Values estimated by a neural network for materials that may not exist (not simulated directly).

* crystalline Rh3Al/amorphous SiO2 gate stack: ML-DFT (r2SCAN) (remark: a learned potential made the glass) unrelaxed work of separation 0.79 J/m²
* Tm6AsB in Pmma, no. 51: ML-DFT (r2SCAN) shear modulus 38.2 GPa